# Learned estimates of DFT results for materials that may not exist (not first-principles results)

crystal, symmetry, method, result
triclinic Fr₄HICl₂, P1̄, ML-r²SCAN+rVV10, V/N 44 Å^3/atom
monoclinic In₄AgIr, C2/m, ML-r2SCAN, solar absorptance at zero transmittance 36 %
tetragonal Ni₅HfAl₄, P4/mmm, ML-r2SCAN, N(EF) 0.53 per eV per atom
orthorhombic ScBS₃, Pna2₁, ML-r2SCAN, hole effective mass along c 2.3 m₀
monoclinic KNa₅Cl₆, C2/m, ML-r²SCAN shifted to the HSE06 gap, energy at which direct absorption first reaches 1 per micrometre 6.6 eV
trigonal K₂CsSb₂Br₉, P3̄m1, ML-r²SCAN+rVV10, effective mass of holes in the a–b plane 1.5 m₀
triclinic DyTbRbP₃O₁₁, P1, ML-r2SCAN, reflectance in the transparent region below the gap 0.064
Ac6P2Te3Se, C2/m, ML-r²SCAN+rVV10, DOS at EF with SOC 0.38 per eV per atom